Estimates, from a fitted model

For each compound: ML-estimated band gap [electron volts]; ML-estimated formation enthalpy per atom [eV/atom]
NiAl0.86Ga1.14S4 = 1.6 -0.98
Ba2P1.6Sb0.4S5 = 2.9 -1.39
AlRbSe2 = 3.5 -1.37
Ca0.7Mg0.3O = 6.8 -3.22
Zn2SSeO7 = 5.2 -1.52
CdSrCu2S4 = 1.6 -0.89
OS14Y10 = 2.8 -2.51
InBr0.81I0.19O = 2.9 -1.49
BeSnP2 = 1.6 -0.28
CdSi0.15Sn0.85P2 = 1.4 -0.20
Mg0.015Cd0.485In2.25Ag0.25Te4 = 0.75 -0.41
As3NbS7 = 1.7 -0.42
GaP0.76As0.24 (space group P6_3mc) = 2.1 -0.50
Rb2TaTeI6Br5 = 1.6 -0.87
Ba2Ag1.92Cu0.08AsP (space group P-6m2) = 0.9 -0.83
La9FeSi3Ag3Te22 = 0.9 -1.16
Rb3SnPd2F11 = 2.7 -2.46
RbNbS2O7 = 3.8 -1.98
CsEuPH2S5 = 2.5 -1.07
LiBi0.03Nb0.97O3 = 3.7 -2.74
Cd0.96Ca0.04SnP2 = 1.2 -0.19
NiO2 (nickel dioxide) = 1.0 -0.77
CuI0.5Cl1.5O6 = 3.0 -0.25
BaO8SV2 = 1.9 -2.46
SrYCuTe3 = 1.4 -1.37
Ba0.92Sr0.08Ga2SnSe6 = 2.1 -1.01
PtClO = 1.3 -0.51
CaSn1.92Ge0.08F6 = 4.5 -2.94
InAs0.98N0.02 = 0.35 -0.27
Sr3InCuO6 (space group R-3c) = 1.9 -2.35
K1.8Ga0.2Te = 2.2 -1.10
CsNdZnSe3 = 2.5 -1.63